Machine-learning estimates, not calculations

sinoite (disilicon dinitride oxide), Te-for-N substitution next to a Ga-for-Si substitution | ML-estimated HSE (remark: shallow levels aren't counted) | E(+3/+2) - E_VBM 0.02 eV
α-alumina, Zn-for-Al substitution next to a Ta-for-Al substitution | ML-predicted HSE (remark: shallow levels aren't counted) | E(-1/-2) - E_VBM 7.69 eV
orthorhombic hafnium oxide (HfO2) (Pca2_1), W-for-Hf substitution next to a Ta-for-Hf substitution | ML-HSE (remark: shallow levels aren't counted) | E(+3/+2) - E_VBM 2.92 eV
wurtzite gallium nitride, O interstitial next to a Mg-for-Ga substitution | surrogate HSE (remark: shallow levels aren't counted) | E(-1/-3) - E_VBM 3.13 eV
ZrSiO4 (I41/amd), vacancy of O next to interstitial Cu | surrogate HSE (remark: shallow levels aren't counted) | E(+1/0) - E_VBM 5.18 eV
rhombohedral LaAlO3 (R-3c), Ge on Al's site next to interstitial K | ML-HSE (remark: shallow levels aren't counted) | E(+1/0) - E_VBM 5.18 eV
monoclinic ordered Hf0.5Zr0.5O2 (Pc), Sc-for-Zr substitution next to a Sc-for-Hf substitution, alloy in an ordered configuration | ML-predicted HSE (remark: shallow levels aren't counted) | E(+2/+1) - E_VBM 0.43 eV
α-quartz silica, O self-interstitial next to a Lu-for-Si substitution | estimated HSE (remark: shallow levels aren't counted) | E(+2/+1) - E_VBM 0.55 eV
diamond cubic silicon, C interstitial next to a substitutional Hf atom | estimated HSE (remark: shallow levels aren't counted) | acceptor ionization energy (0/-1) 1.02 eV
cubic diamond (carbon), Fe interstitial next to a substitutional Sn atom | estimated HSE (remark: shallow levels aren't counted) | E(+1/0) - E_VBM 3.58 eV
monoclinic zirconia, Ti-for-Zr substitution next to a Se-for-O substitution | estimated HSE (remark: shallow levels aren't counted) | E(+2/0) - E_VBM 1.76 eV
cubic magnesium oxide (MgO) (Fm-3m), N interstitial next to a Ge-for-Mg substitution | ML-predicted HSE (remark: shallow levels aren't counted) | E(+3/+2) - E_VBM 1.28 eV
4H-silicon carbide, Ni interstitial next to an In-for-C substitution | ML-HSE (remark: shallow levels aren't counted) | acceptor ionization energy (0/-1) 1.97 eV
zinc-blende indium phosphide (F-43m), P vacancy next to a Cl-for-P substitution | surrogate HSE (remark: shallow levels aren't counted) | E(+3/+1) - E_VBM 0.49 eV